# Neural-network predictions for materials that may not exist

Cl impurity in Au at T = 800 K by ML-r²SCAN -> free energy of grain boundary segregation -0.51 eV
lanthanum gallate/PbZrxGe1−xO3 (x = 0.5), strained to Sr0.5Pb0.5TiO3 (001) by an ML model of a dielectric-dependent hybrid with spin–orbit coupling (remark: this method failed a lab check) -> valence band offset (first layer relative to the second layer) -0.88 eV
AsCa6I3N2 (space group P-1) by ML-r2SCAN+rVV10 -> effective mass of electrons 0.65 m0
a-Si0.51Y0.28Al0.21OxNy (N/(N+O) = 0.4) by ML-r2SCAN+rVV10 (remark: a learned potential made the glass) -> ΔE_f -2.48 eV/atom